Surrogate-model predictions

estimated r2SCAN+rVV10 gives Co₂MnSn(100) [Fm3̄m] covered by AuSn(101̄1) [P6₃/mmc] a W_sep of 2.89 J m-2.
estimated r2SCAN+rVV10 gives R-3m Y2C(10-14) on Fm-3m Cs2SnCl6(100) (remark: this method failed a lab check: work of separation) a W_sep of 1.56 J m-2.
estimated r2SCAN+rVV10 gives rubidium hexachlorotellurate (111) [Fm3̄m] covered by iron platinum (101) [P4/mmm] (remark: this method failed a lab check: work of separation) a W_sep of 0.59 J m-2.
estimated r2SCAN+rVV10 gives FeNi₃(110) [Pm3̄m] covered by indium(110) [I4/mmm] a W_sep of 2.75 J m-2.
estimated r2SCAN+rVV10 predicts that cobalt monogermanide (100) [C2/m] covered by Pd₂Ge(112̄1) [P6̄2m] has a W_sep of 2.61 J m-2.
estimated r2SCAN+rVV10 gives tantalum oxynitride (100) [P2₁/c] covered by hafnium(101̄0) [P6₃/mmc] (remark: this method failed a lab check: work of separation) a W_sep of 3.15 J m-2.
estimated r2SCAN+rVV10 predicts that tungsten disilicide (101) [I4/mmm] covered by Hf₂Ge(101) [I4/mcm] has a W_sep of 3.53 J m-2.
estimated r2SCAN+rVV10 predicts that zirconium diboride (101̄1) [P6/mmm] covered by terbium monotelluride (100) [Fm3̄m] has a W_sep of 1.41 J m-2.
estimated r2SCAN+rVV10 gives lanthanum oxyfluoride (100) [P4/nmm] covered by SRO(100) [Pnma] (remark: this method failed a lab check: work of separation) a W_sep of 1.87 J m-2.
estimated r2SCAN+rVV10 predicts that titanium aluminide (101) [P4/mmm] covered by dizirconium silicide (001) [I4/mcm] has a W_sep of 3.36 J m-2.
estimated r2SCAN+rVV10 predicts that palladium(110) [Fm3̄m] covered by yttrium diboride (112̄0) [P6/mmm] has a W_sep of 4.63 J m-2.
estimated r2SCAN+rVV10 predicts that Pm-3m Ti3AlN(100) on Fm-3m CaS(100) (remark: this method failed a lab check: work of separation) has a W_sep of 1.34 J m-2.